# Values estimated by a neural network (not calculations)

Al5Fe2Ge3 (space group No. 115) / ML-r²SCAN / bulk modulus: 102 GPa
barium magnesium disilicate (space group No. 15) / ML-r²SCAN / bulk modulus: 82 GPa